Machine-learning estimates, not calculations

Within ML-HSE06, the Lu-on-Hf substitution next to K at a site normally held by Hf in monoclinic HfO2 (remark: shallow levels aren't counted) is found to have a position of the -1/-2 level above the VBM of 1.24 eV.